{"compound": "hexagonal TiVSnC (titanium vanadium tin carbide)", "space_group": "No. 186", "method": "ML-DFT (PBEsol)", "shear modulus [GPa]": 92}
{"compound": "Ra2Pa2O7", "space_group": "Fd-3m", "method": "ML-r2SCAN meta-GGA", "shear modulus [GPa]": 52}